Predictions of a model fitted to DFT for known or invented materials (not first-principles results):

Cu2ZnTl3Mn3Se6 (I-4m2) | ML-r2SCAN | hole effective mass m_h* 1.08 m0
monolayer PtSe2 on ZrN(100) | ML-r2SCAN+rVV10 | energy per unit area to separate the interface into unrelaxed slabs 1.64 J/m²
GaIn3Sb4 (P-43m) | ML-HSEsol | static ε_r 16.0
Fm-3m Ca(111) on Pa-3 RuTe2(100) | ML-r2SCAN+rVV10 with HSE06 band edges (remark: this method failed a lab check) | electron injection barrier -0.44 eV
Au (Fm-3m), dilute-limit Si incorporation | ML-r2SCAN | impurity solution energy relative to its pure element 0.98 eV
I41/amd ThSiO4(100) on Cmc21 Si2N2O(010) | ML-r2SCAN+rVV10 (remark: this method failed a lab check) | work of separation W_sep 2.27 J/m²
Os2C (R3m), (11-20) surface plane | ML-r2SCAN | surface formation energy 3.47 J/m²
Ti3AlC2 on InAlP2(110) | ML-r2SCAN | interface energy -0.66 J/m²
InY3O6 (Cmc21) | ML-r2SCAN, quasi-harmonic to first order | average linear CTE at 300 K (r2SCAN) 8.6 10⁻⁶/K
LiIn2PSe2 (I-4m2) | ML-r2SCAN+rVV10 (remark: without LO-TO splitting) | highest phonon wavenumber at q = 0 (without LO–TO splitting) 402 cm^-1
CaZrO3–CaHfO3 heterointerface on a (001) LaScO3 substrate | an ML model of a dielectric-dependent hybrid with spin–orbit coupling (remark: this method failed a lab check) | CBM of the second layer relative to the first layer 0.56 eV
Bi2GeTe4 (0001) covered by MgCu2 (111) | ML-r2SCAN+rVV10 with HSE06 band edges (remark: this method failed a lab check) | electron injection barrier -0.46 eV
amorphous Si21.2Al18.1O43.1N17.6 | an ML model of a learned potential | dens. 2.74 g/cm3
PdSBr2 (P-1) | ML-r2SCAN+rVV10 | hole effective mass m_h* 1.77 m0
SrTiO3 (110)/Mg2Sn (110) | ML-r2SCAN+rVV10 (remark: this method failed a lab check) | work of separation W_sep 1.33 J/m²
Gd5Si3/GaN (000-1) interface | ML-r2SCAN with HSE06 band edges (remark: this method failed a lab check; 4f levels left out) | electron injection barrier 0.68 eV